Task: estimate the ML-DFT-HSE06 result for BiInGdCl2F6 in P-1.
Answer: predicted bandgap 2.81 eV

Q: What does ML-HSE06+D3 give for Zn13Mg3Y2Se15S4 in Cmc21?
A: The predicted bandgap is 2.76 eV.

Task: estimate the ML-DFT-HSE06 result for VRuAl2O6 in R32.
Answer: predicted bandgap 1.70 eV

Q: What does ML-DFT-HSE06 give for Rb2GeTeSe2 in C2/m?
A: The predicted bandgap is 2.02 eV.